Compound & Theory & Remark & Valence band offset (Si0.78125Ge0.21875 relative to Si0.375Ge0.625) [eV] \\
\hline
interface of Ge0.21875Si0.78125 with Ge0.625Si0.375 (substrate: Si0.25Ge0.75(001)) & ML-HSE06+SOC & this method failed a lab check & -0.21 \\